Predictions of a model fitted to DFT for possibly hypothetical materials (not calculations):

Ru5ZnAl2 in Pbam was studied in ML-r²SCAN, where its interband contribution to ε2 at 1.5 eV equals 39.0.
Ga2S3 in C2/m was studied in ML-r²SCAN+rVV10 and r²SCAN, where its Froehlich coupling parameter of the electron polaron equals 0.96.
Within ML-r²SCAN, CaNi2Ag3 in I4/mmm is found to have an elastic constant C11 of 144 GPa.
AsO₈S₂Tl in R-3 was studied in ML-r²SCAN, where its highest infrared-active longitudinal optical mode frequency equals 1214 cm⁻¹.
AlBa₃Zn₈ in R3m was studied in ML-r²SCAN, where its volume-specific absorption cross-section σ_abs/V of a small sphere in H₂O (400–700 nm) equals 13.7 μm²/μm³.
Within ML-r²SCAN, Bi₃IrLa₆Rh₂ in P4/mmm is found to have an RMS Fermi velocity of 4.58 ×10⁵ m/s.
A Se vacancy defect in HgMgSe₂ in I-42d was studied in ML-HSE06 (remark: further charges may be stable), where its transition level ε(0/-1) measured down from the CBM equals 0.01 eV.
OPtSe in P3m1 was studied in ML-r²SCAN+rVV10, where its elastic constant C11 equals 240 GPa.